According to ML-r2SCAN, Zr5Mg2Cu4 (Pbam) has an absorption cross section per particle volume (C_abs/V) for a small sphere immersed in water, 400 to 700 nm of 17.0 μm²/μm³. According to ML-r2SCAN, Ba2PtGaAl2 (P4mm) has an absorption cross section per particle volume (C_abs/V) for a small sphere immersed in water, 400 to 700 nm of 21.0 μm²/μm³. At the ML-r2SCAN level, Ti3ReNiCu3 (P4mm) shows an absorption cross section per particle volume (C_abs/V) for a small sphere immersed in water, 400 to 700 nm of 10.2 μm²/μm³. According to ML-r2SCAN, SrSc(BO3)2 (R-3) has an absorption cross section per particle volume (C_abs/V) for a small sphere immersed in water, 400 to 700 nm of 3.17 μm²/μm³. According to ML-r2SCAN, SrCa6Zn2Ga2Pd8 (I4/mmm) has an absorption cross section per particle volume (C_abs/V) for a small sphere immersed in water, 400 to 700 nm of 31.6 μm²/μm³. At the ML-r2SCAN level, Nb3C2 (P-3m1) shows an absorption cross section per particle volume (C_abs/V) for a small sphere immersed in water, 400 to 700 nm of 12.9 μm²/μm³. At the ML-r²SCAN+rVV10 level, Sr2Ag4SnBi3 (P-4m2) shows an absorption cross section per particle volume (C_abs/V) for a small sphere immersed in water, 400 to 700 nm of 14.5 μm²/μm³. According to ML-r2SCAN, BaZnGa6 (P4/mmm) has an absorption cross section per particle volume (C_abs/V) for a small sphere immersed in water, 400 to 700 nm of 11.2 μm²/μm³. At the ML-r2SCAN level, La2Co3CuAl4 (P-4m2) shows an absorption cross section per particle volume (C_abs/V) for a small sphere immersed in water, 400 to 700 nm of 18.6 μm²/μm³. At the ML-r2SCAN level, Ta4RhAs (P4/mcc) shows an absorption cross section per particle volume (C_abs/V) for a small sphere immersed in water, 400 to 700 nm of 10.1 μm²/μm³. According to ML-r2SCAN, Y2Pt5Ga3 (P4mm) has an absorption cross section per particle volume (C_abs/V) for a small sphere immersed in water, 400 to 700 nm of 18.9 μm²/μm³. According to ML-r2SCAN, Fe3GaAs2 (R-3m) has an absorption cross section per particle volume (C_abs/V) for a small sphere immersed in water, 400 to 700 nm of 13.5 μm²/μm³.